| Formula | Space group | System | Theory | Remark | Result |
|---|---|---|---|---|---|
| FeGeF7 | P2/m | - | ML-r2SCAN+U and HSE06 | - | static dielectric constant 7 |
| NdSi2F11 | Ibam | - | ML-r2SCAN | - | K_0 54 GPa |
| Fm-3m TiN(100) on C2/c Bi2Se3O10(100) | - | - | ML-r2SCAN+rVV10 with HSE06 band edges | this method failed a lab check | electron injection barrier 1.1 eV |
| Ag2Sn4TeBr8 | I4/m | - | ML-HSEsol | without LO-TO splitting | highest phonon wavenumber at q = 0 (without LO–TO splitting) 174 cm-1 |
| copper(I) tetrathiophosphate | Pmn2_1 | copper vacancy (VCu) | ML-HSE06 | further charges may be stable | ε(0/-1) − E_v 0.1 eV |
| La2PdCu2 | C2/m | neutral Pd vacancy, Pd-rich | ML-r2SCAN | - | formation energy E_f 2.0 eV |
| Ba3(BO3)As | P6_3/mmc | arsenic on the boron site (AsB) | ML-r2SCAN with HSE06 band edges | further charges may be stable | ε(+1/0) − E_v 0.1 eV |
| Ca2Pt2Ga | Immm | - | ML-vdW-DF-cx | - | enthalpy of formation -0.9 eV/atom |
| Dy4In2S9 (dysprosium indium sulfide) | P-3c1 | (0001) facet, from the bulk band edges | ML-r2SCAN+rVV10 | 4f levels left out | valence band maximum below the vacuum level 6.8 eV |
| B4C(010) covered by Zr5Al3C(0001) | - | - | ML-r2SCAN+rVV10 with HSE06 band edges | this method failed a lab check | electron injection barrier 2.1 eV |
| amorphous Sb41P5Te54 (at.%) | - | - | ML-r2SCAN+rVV10 | a learned potential made the glass | Young's modulus (Y) 21 GPa |
| amorphous La44Si43Y13 oxide | - | - | ML-HSE06 | a learned potential made the glass | predicted bandgap with tail states 5.6 eV |
| Mn4Co2NiAs3 (manganese cobalt nickel arsenide) | I-4 | - | ML-r2SCAN | - | K_0 120 GPa |
| La2ZnGe2Si | P63/mmc | - | ML-r2SCAN | - | shear modulus μ 49 GPa |
| amorphous (In2O3)0.613(SnO2)0.21(SiO2)0.177 | - | - | ML-r2SCAN+rVV10 | a learned potential made the glass | Young's modulus (Y) 105 GPa |
| titanium(IV) oxide | P4_2/mnm | titanium vacancy (VTi) | ML-r2SCAN with HSE06 band edges | further charges may be stable | ε(+1/0) − E_v 0.8 eV |